Machine-learning estimates for known or invented materials (not first-principles results):

Formula	Symmetry	Functional	Drude plasma energy ħΩ_p [eV]
AuRh<sub>2</sub>Sn<sub>3</sub>Hf<sub>3</sub>	Fmmm	ML-r²SCAN	2.58
Mn<sub>2</sub>Ti<sub>4</sub>Mg	R-3m	ML-r²SCAN	2.24
BiSr<sub>6</sub>O<sub>8</sub>	Fm-3m	ML-r²SCAN+U	1.08
La3ScGa2	Ibam	ML-r²SCAN	2.05
Al<sub>13</sub>Fe<sub>4</sub>	C2/m	ML-r²SCAN	1.74
Ta15Ga5Fe6Si4B6	I4/mcm	ML-r²SCAN	1.79
Au<sub>3</sub>AgPt<sub>2</sub>	Amm2	ML-r²SCAN	6.18
Co<sub>3</sub>Bi<sub>2</sub>SrO<sub>9</sub>	C2/c	ML-r²SCAN+U	1.11
Si<sub>3</sub>Au<sub>6</sub>Ga	P2<sub>1</sub>/m	ML-r²SCAN	4.01
FeRhPtHf	Pmmm	ML-r²SCAN	4.49
Pd<sub>2</sub>SnMg<sub>4</sub>	R-3m	ML-r²SCAN	5.24
Ta<sub>2</sub>Zn<sub>6</sub>CuSi<sub>6</sub>Ni	C2/m	ML-r²SCAN	3.58
PaTiTe<sub>4</sub>	C2/m	ML-r²SCAN+rVV10	1.78
PtMgGa2	Pnma	ML-r²SCAN	4.07
PdGa<sub>2</sub>Ni<sub>5</sub>	I4/mmm	ML-r²SCAN	3.79
Bi<sub>3</sub>Ga<sub>2</sub>In<sub>2</sub>As	I-42m	ML-r²SCAN+rVV10	0.67